A fitted model's guesses for real and hypothetical materials (not simulated directly)

When tetragonal Pt$_2$HfS$_6$ in P4$_2$/mnm is calculated with ML-r2SCAN, quasi-harmonic to first order, the direction-averaged linear expansion coefficient α$_L$(300 K) computed with the r2SCAN functional is 5.5 ppm/°C.